Predictions of a model fitted to DFT for materials that may not exist (not first-principles results)

When amorphous S12Ge5As83 is calculated with ML-r2SCAN+rVV10 (remark: a learned potential made the glass), the mass density (ρ) is 4.5 g/cm³.